Estimates, from a fitted model

ML-estimated lattice constant a [Å]:
Al₄NdAuSi₂ (No. 166), 4.18
Ca₃Sm₂O₅I₂ (No. 139), 4.14
CeNiSbO (No. 129), 4.16
Sr₂MnCuSeO₃ (No. 129), 4.01
CaCoN₃ (No. 194), 5.67
CeZn₂Pb₄ (No. 139), 8.2
KSmTe4 (P4/nbm), 7.0
Au0.6Pd0.4 (Fm-3m), 4.26
BaPdAs (P-62m), 4.52
TlIn (No. 123), 3.41
TbB₂Ge₂ (No. 127), 4.68
Ce₃Fe₄Sn₁₃ (No. 223), 8.4
FeP(PrO₃)₂ (No. 166), 6.8
HgO₅.₇S₀.₃V₂ (No. 162), 8.3
Tb₁.₆Y₂.₄Mn₀.₆₇Ga₁₂ (No. 229), 8.2
Ba₃CaNiO₆ (No. 167), 10.4